Values estimated by a neural network for known or invented materials

Q: What does ML-DFT-r2SCAN give for Mo10ReMnY2Se16 in Pban?
A: The shear modulus is 37 GPa.

Task: estimate the ML-r2SCAN+rVV10 with HSE06 band edges result for P6222 NbGe2(10-10) on Fm-3m MgO(100), fit 2 (remark: this method failed a lab check).
Answer: electron barrier 2.8 eV